README: all listed values are machine-learned estimates of what the stated method would give and should not be cited as calculations or measurements. Some random noise has been added.

The surrogate r2SCAN prediction for the relaxed work of separation (impurity left on the energetically preferred surface) of the Bi(0001)/ruthenium diboride-type RuB2(110) junction incorporating an amount of N equivalent to 1.43 ML (remark: not checked against measurements) is 0.4 J/m2.
In the surrogate HSE06 description of the 1NN complex of Li at a site normally held by Si with a substitutional Co atom in Si (remark: all defects neutral), the pair binding energy is 1.64 eV.
Method: surrogate HSE06; property: binding energy (cost of moving the two defects far apart, all species neutral); structure: wurtzite GaN with one B atom in an interstitial position sitting right next to the Sc interstitial; value: 0.95 eV.
The neutral-pair binding energy obtained with surrogate HSE06 for an interstitial F atom immediately neighbouring an interstitial N atom in ZnS (F-43m) is 1.66 eV.
Based on surrogate HSE06, the binding energy (separated minus paired, all defects neutral) for Sb at a site normally held by Ge immediately neighbouring the F_i defect in SiGe, ordered as zinc blende (the real alloy is random) is estimated at about 1.1 eV.
Based on surrogate r2SCAN, the relaxed separation energy per unit area for Pt(111) on ZnO(10-10) (wurtzite structure) with O at a dose of 9.0e14 cm^-2 trapped beneath the film (remark: not checked against measurements) is estimated at about 0.6 J/m2.
At the surrogate HSE06 level, the neutral binding energy (referenced to the two isolated neutral defects, positive if pairing is favoured) for ZnTe with vanadium at an interstitial site sitting right next to an interstitial vanadium atom is 2.7 eV.
Method: surrogate HSE06; property: pair dissociation energy (energy needed to split the neutral pair into isolated neutral defects); structure: one Cl atom in place of a host As atom in the first coordination shell of a single Zr interstitial in zinc-blende BAs; value: 2.0 eV.
[surrogate r2SCAN] The relaxed work of separation (cost per unit area of detaching the film, with the impurity on the more favourable face) for Pb(001)/calcium hexaboride-type LaB6(111) with O at 1.08 monolayer coverage between film and substrate (remark: not checked against measurements) is 0.0 J/m².
The entry for the Cu(111)/TiO2-ended cubic perovskite-type SrTiO3(001) interface with Ti at 0.60 monolayer coverage (remark: this method failed a lab check: a work of adhesion's change between two substrates) records the surrogate r2SCAN+rVV10 work of adhesion (energy per area to part the interface into relaxed surfaces, leaving the impurity where the energy is lower) as 3.1 J/m².
At the surrogate r2SCAN level, the bulk-to-interface transfer energy (dopant energy at the best interface site minus that in the semiconductor) for the As_Si substitutional defect at the Mo/Si(111) interface (remark: an idealized interface) is -1.1 eV.
Result for interstitial W at the boundary between Si(001) and a film of amorphous Y0.8Al0.2O1.5 (remark: an idealized interface; a learned potential made the glass), surrogate r2SCAN level, interfacial dopant segregation energy: about 0.3 eV.
The surrogate HSE06 prediction for the pair binding strength (energy by which the neutral pair lies below its separate neutral constituents) of the Cu-on-Ge substitution immediately neighbouring one S atom in an interstitial position in GeO2 (P42/mnm) is 3.73 eV.
Our surrogate r2SCAN estimate of the segregation energy (dopant energy at the best interface site minus that inside the semiconductor) for the Pd/Ge(001) heterointerface hosting one Mo atom in an interstitial position (remark: an idealized interface) is -2.42 eV.
Density functional theory with surrogate HSE06 puts the incremental interstitial binding energy for the Pt_i defect attached to a complex of one vacancy and four Te on adjoining lattice sites in Si (remark: all defects neutral) at 1.0 eV.
For an extra Pd atom between lattice sites at the interface of SiGe(001) with an overlayer of EuSi2 (remark: an idealized interface), the interface segregation energy (lowest-energy interface site minus semiconductor bulk site) expected from surrogate r2SCAN is -2.00 eV.
For the WNi4 (relaxed from COD 1523560)/Si(111) interface with interstitial Mo (remark: an idealized interface), the bulk-to-interface transfer energy (dopant energy at the best interface site minus that in the semiconductor) at the surrogate r2SCAN level of theory is about -2.51 eV.
